# Estimates from a network trained on simulations for materials that may not exist

When ZnBiTeH8PtN4 (P-1) is calculated with ML-r2SCAN meta-GGA, the average electron effective mass is 0.80 m_0. When ScY(BO3)2 (R-3, #148) is calculated with ML-r2SCAN meta-GGA, the average electron effective mass is 1.99 m_0. We ran ML-r2SCAN meta-GGA on Cd3NiAg8S8 (R-3m) and found that its average electron effective mass is 0.43 m_0. We ran ML-r²SCAN+rVV10 on Rb2Si2VS4 (C222, #21) and found that its average electron effective mass is 1.35 m_0. When SrTiN2 (Cmce, #64) is calculated with ML-r2SCAN meta-GGA, the average electron effective mass is 0.73 m_0. We ran ML-r²SCAN+rVV10 on NaAgSr2Cl6 (R3, #146) and found that its average electron effective mass is 0.46 m_0. When BaLa2Cr2O7 (I4/mmm) is calculated with ML-r²SCAN+U, the average electron effective mass is 0.90 m_0. We ran ML-r²SCAN+U on Zn2CoTa2O8 (C2/c, #15) and found that its average electron effective mass is 4.9 m_0.